compound & symmetry & case & theory & remark & result \\
\hline
Ag$_{8}$S$_{3}$Se$_{9}$Zr$_{4}$ & Pnnm, no. 58 & point defect $\mathrm{Ag_{S}}$, in the growth limit that most favours this defect & ML-r2SCAN with HSE06 band edges & further charges may be stable & E$_{form}$ (E$_{F}$ at midgap) 1.28 eV \\
hafnium aluminum lanthanum oxide glass (Al/(Hf+Al+La) = 0.1, La/(Hf+Al+La) = 0.09) & - & - & ML-r2SCAN+rVV10 & a learned potential made the glass & Young's modulus E 141 GPa \\
F$_{6}$Ge$_{2}$Pb & C2/c, no. 15 & - & ML-r²SCAN & - & hole effective mass 2.77 m0 \\
O$_{6}$RbTaW & Pnma, no. 62 & point defect $\mathrm{Rb_{i}}$, in the growth limit that most favours this defect & ML-r2SCAN with HSE06 band edges & further charges may be stable & E$_{form}$ (E$_{F}$ at midgap) -0.16 eV \\